tetragonal Co2 Cr1 Mn1 (I4/mmm) by ML-r2SCAN → daylight transmittance of a 10 nm film 12.6 %